# Predictions of a model fitted to DFT for possibly hypothetical materials

- Th₃Al₂C (I4/mmm), C–Th exchange defect, charge: 0: ML-r2SCAN energy required to interchange two atoms on nearby lattice sites 6.19 eV
- TiV₂Cr (Immm), Ti–V exchange defect, charge: 0: ML-r2SCAN energy required to interchange two atoms on nearby lattice sites 0.12 eV
- Ba3Sr2Yb8Zn4O21 (P21/c), Ba and Yb on each other's sites, charge: 0: ML-r2SCAN energy required to interchange two atoms on nearby lattice sites 2.03 eV
- TiSi (Pm3̄m), Ti–Si exchange defect, charge: 0: ML-r2SCAN energy required to interchange two atoms on nearby lattice sites 2.08 eV
- LiGaSn (F4̄3m), Sn–Ga exchange defect, charge: 0: ML-r2SCAN energy required to interchange two atoms on nearby lattice sites 0.59 eV
- Cs3Rb2KAs2 (P3m1), Rb and Cs on each other's sites, charge: 0: ML-r²SCAN+rVV10 energy required to interchange two atoms on nearby lattice sites -0.08 eV
- Na2Pt (Pn-3m), Pt and Na on each other's sites, charge: 0: ML-r2SCAN energy required to interchange two atoms on nearby lattice sites 1.70 eV
- PtAl₃ (P6̄m2), Pt–Al exchange defect, charge: 0: ML-r2SCAN energy required to interchange two atoms on nearby lattice sites 1.78 eV
- CsCuPTeSe₂ (P2₁/c), Te–P exchange defect, charge: 0: ML-r²SCAN+rVV10 energy required to interchange two atoms on nearby lattice sites 2.02 eV
- Ta₅Ti₅Rh₁₂Au₂ (Fmmm), Rh–Au exchange defect, charge: 0: ML-r2SCAN energy required to interchange two atoms on nearby lattice sites -0.16 eV
- ordered Ba₃Sb₁.₅As₀.₅ (P2₁/c), Ba–Sb exchange defect, charge: 0: ML-r²SCAN+rVV10 energy required to interchange two atoms on nearby lattice sites 3.63 eV
- Co₃Ge₂ (Cmcm), Co–Ge exchange defect, charge: 0: ML-r2SCAN energy required to interchange two atoms on nearby lattice sites 1.59 eV
- YGa₂In (Fm3̄m), Ga–In exchange defect, charge: 0: ML-r2SCAN energy required to interchange two atoms on nearby lattice sites 0.25 eV
- Ti4SiC2 (Cmcm), Si and Ti on each other's sites, charge: 0: ML-r2SCAN energy required to interchange two atoms on nearby lattice sites 4.42 eV
- La2Ni2Al (C2/c), La and Al on each other's sites, charge: 0: ML-r2SCAN energy required to interchange two atoms on nearby lattice sites 1.86 eV
- LaSbO₄ (P1̄), La–Sb exchange defect, charge: 0: ML-r2SCAN energy required to interchange two atoms on nearby lattice sites 2.86 eV
- RaSnO₃ (Pnma), Ra–Sn exchange defect, charge: 0: ML-r2SCAN energy required to interchange two atoms on nearby lattice sites 6.35 eV
- Be₂GeSiAs₄ (I4̄), Ge–Si exchange defect, charge: 0: ML-r2SCAN energy required to interchange two atoms on nearby lattice sites -0.06 eV
- Sc₇Pd₉ (I4/mmm), Sc–Pd exchange defect, charge: 0: ML-r2SCAN energy required to interchange two atoms on nearby lattice sites 1.62 eV
- LaAlBi₂ (P6/mmm), Bi–Al exchange defect, charge: 0: ML-r²SCAN+rVV10 energy required to interchange two atoms on nearby lattice sites 1.59 eV
- HfGeBi (P4/nmm), Hf–Ge exchange defect, charge: 0: ML-r2SCAN energy required to interchange two atoms on nearby lattice sites 2.92 eV
- ordered Cd₀.₇₅Zn₀.₂₅S (I4̄2m), Cd–Zn exchange defect, charge: 0: ML-r²SCAN+rVV10 energy required to interchange two atoms on nearby lattice sites -0.01 eV
- MgPd (P4/mmm), Pd–Mg exchange defect, charge: 0: ML-r2SCAN energy required to interchange two atoms on nearby lattice sites 1.86 eV
- maricite-type AgMnVO₄, Ag–Mn exchange defect, charge: 0: ML-r2SCAN energy required to interchange two atoms on nearby lattice sites 0.45 eV